Estimates for ideal, clean interfaces

| compound | method | remark | work of separation W_sep [J/m^2] |
|---|---|---|---|
| TaRu(110)/BaMg2Sb2(0001) interface | ML-predicted r²SCAN+rVV10 | this method failed a lab check: work of separation | 2.05 |